ML-r²SCAN predicts that TaSr<sub>5</sub>C<sub>6</sub> [C2/m] has a resistivity ρ at 300 K of 72 micro-ohm cm.